Estimates for ideal, clean interfaces

ML-predicted r²SCAN+rVV10 gives Zr$_2$Se(100) (Pnnm) on PtTe$_2$(0001) (P$\bar{3}$m1) an ideal work of separation of 1.13 J m-2.
ML-predicted r²SCAN+rVV10 predicts that BiTi$_8$O$_7$(010) (Cmmm) on Ba$_3$P$_4$(010) (Fdd2) (remark: this method failed a lab check: work of separation) has an ideal work of separation of 1.16 J m-2.
ML-predicted r²SCAN+rVV10 gives an AgMg(110) coating on orthorhombic perovskite-structured LaGaO$_3$(100) (remark: this method failed a lab check: a work of adhesion's change between two substrates) an ideal work of separation of 1.36 J m-2.
ML-predicted r²SCAN+rVV10 gives YPt$_3$(111) (Pm$\bar{3}$m) on Ba$_2$BiSbO$_6$(0001) (R$\bar{3}$) (remark: this method failed a lab check: work of separation) an ideal work of separation of 2 J m-2.
ML-predicted r²SCAN+rVV10 gives P6/mmm SrPd5(10-10) on C2/m Al2O3(100) (remark: this method failed a lab check: work of separation) an ideal work of separation of 0.94 J m-2.
ML-predicted r²SCAN+rVV10 predicts that Cmc21 Bi2GeO5(100) on F-43m ZnS(110) has an ideal work of separation of 0.76 J m-2.
ML-predicted r²SCAN+rVV10 predicts that Na$_2$Se(110) (Fm$\bar{3}$m) on Sb$_2$Se$_3$(100) (Pnma) has an ideal work of separation of 0.28 J m-2.
ML-predicted r²SCAN+rVV10 predicts that TaB(010) (Cmcm) on CdGeAs$_2$(110) (I$\bar{4}$2d) (remark: this method failed a lab check: work of separation) has an ideal work of separation of 3.36 J m-2.
ML-predicted r²SCAN+rVV10 predicts that Co(10$\bar{1}$0) (P6$_3$/mmc) on Ta$_2$C(01$\bar{1}$1) (P$\bar{3}$m1) has an ideal work of separation of 4.02 J m-2.
ML-predicted r²SCAN+rVV10 gives Mg(0001) (P6$_3$/mmc) on SrSi$_6$N$_8$(110) (Imm2) (remark: this method failed a lab check: work of separation) an ideal work of separation of 2.2 J m-2.
ML-predicted r²SCAN+rVV10 predicts that Ag(111) (Fm$\bar{3}$m) on Ta$_2$N(0001) (P$\bar{3}$1m) has an ideal work of separation of 3.24 J m-2.
ML-predicted r²SCAN+rVV10 gives Ta$_2$GaC(0001) (P6$_3$/mmc) on NbN(100) (Fm$\bar{3}$m) an ideal work of separation of 3.29 J m-2.
ML-predicted r²SCAN+rVV10 gives ScS(100) (Fm$\bar{3}$m) on HfSi$_2$(010) (Cmcm) an ideal work of separation of 3 J m-2.
ML-predicted r²SCAN+rVV10 gives I-4 Ni3P(100) on P-3m1 HfS2(0001) (remark: this method failed a lab check: work of separation) an ideal work of separation of 1.06 J m-2.
ML-predicted r²SCAN+rVV10 gives P63/mmc Co(0001) on Fd-3m PrPt2(111) an ideal work of separation of 3.58 J m-2.
ML-predicted r²SCAN+rVV10 gives Cs$_2$TeCl$_6$(111) (Fm$\bar{3}$m) on ZrO$_2$(101) (P4$_2$/nmc) an ideal work of separation of 0.39 J m-2.